Estimated by a model fitted to DFT

Fm-3m AgBr(100) on R-3m CuInO2(11-20) | ML-r²SCAN+rVV10 | work of separation (WoS) 0.8 J/m2